Output of a DFT surrogate for known or invented materials:

| formula | symmetry | case | functional | ionization potential [eV] |
|---|---|---|---|---|
| Ag<sub>3</sub>CoF<sub>6</sub>(111) surface | P2<sub>1</sub>/c | from the bulk band edges | ML-HSE | 7.79 |
| Li<sub>3</sub>MoO<sub>4</sub>(010) surface | Pmmn | from the bulk band edges | ML-HSE | 4.08 |
| Ti3Co8PbF32 | C2/m | (100) surface, from the bulk band edges | ML-HSE | 7.96 |
| CaCd<sub>2</sub>As<sub>2</sub>(10-11) surface | P-3m1 | from the bulk band edges | ML-r²SCAN | 4.00 |